Rough figures, taken from calculations and perturbed at random

approximate HSE06 gives Mg on Hf's site next to Sc on Hf's site in monoclinic HfO2 a binding energy, neutral complex from neutral partners of 0.72 eV. approximate HSE06 predicts that S in place of one C atom beside B at a C site in 4H-SiC has a binding energy (positive if they attract) (B_C(-1) + S_C(+2) → B_C–S_C(+1)) of 1.25 eV.